Calculated results with some random noise added

Calculations on the Ca_Al-Ga_Al pair in sapphire (Al2O3) with approximate HSE06 yield a binding energy (positive if they attract) (Ca_Al(-1) + Ga_Al(0) → Ca_Al–Ga_Al(-1)) of 0.12 eV.